Surrogate-model predictions

1. Pa-3 RuS2(100) on Pm-3m UO3(110): ML-predicted r2SCAN+rVV10 ideal work of separation (W_sep) 0.94 J m-2
2. cubic V3Sb(100)/cubic HfO2(110) interface: ML-predicted r2SCAN+rVV10 (remark: this method failed a lab check: work of separation) ideal work of separation (W_sep) 1.88 J m-2
3. bcc V(110)/ε-ZnO2H2(001) interface: ML-predicted r2SCAN+rVV10 (remark: this method failed a lab check: work of separation) ideal work of separation (W_sep) 2.62 J m-2
4. hcp Tl(0001)/orthorhombic GdAlO3(110) interface: ML-predicted r2SCAN+rVV10 (remark: this method failed a lab check: work of separation) ideal work of separation (W_sep) 0.4 J m-2
5. hcp Os(0001)/cubic LaH2(111) interface: ML-predicted r2SCAN+rVV10 ideal work of separation (W_sep) 2.91 J m-2
6. cubic YbHg(100)/tetragonal CoPt(001) interface: ML-predicted r2SCAN+rVV10 ideal work of separation (W_sep) 3.19 J m-2
7. β-Mo2N(100)/orthorhombic CsPbBr3(010) interface: ML-predicted r2SCAN+rVV10 (remark: this method failed a lab check: work of separation) ideal work of separation (W_sep) 0.94 J m-2
8. orthorhombic Pd2B(110)/perovskite KMgH3(110) interface: ML-predicted r2SCAN+rVV10 (remark: this method failed a lab check: work of separation) ideal work of separation (W_sep) 1.44 J m-2
9. tetragonal MgF2(101)/orthorhombic BaPdS2(010) interface: ML-predicted r2SCAN+rVV10 ideal work of separation (W_sep) 0.43 J m-2
10. cubic AlAs(110)/tetragonal CdSnP2(110) interface: ML-predicted r2SCAN+rVV10 ideal work of separation (W_sep) 1.79 J m-2
11. Im-3m Na(110) on Cmcm Fe3Al2Si4(010): ML-predicted r2SCAN+rVV10 ideal work of separation (W_sep) 1.44 J m-2
12. CsCl-type NdCd(111)/hexagonal Be(10-11) interface: ML-predicted r2SCAN+rVV10 ideal work of separation (W_sep) 2.2 J m-2